Rough figures, taken from calculations and perturbed at random

polar orthorhombic HfO2 (Pca21), substitutional Sc on the Hf sublattice by approximate HSE06 => 0/-1 level, VBM-referenced 0.55 eV
hafnon, HfSiO4, Al_Si-Y_Hf complex by approximate HSE06 (remark: the host may rearrange around Al_Si–Y_Hf(+1)) => +1/-1 level, VBM-referenced 0.95 eV
wurtzite GaN, Mn_Ga-V_Ga complex by approximate HSE06 => 0/-1 thermodynamic level (from VBM) 1.77 eV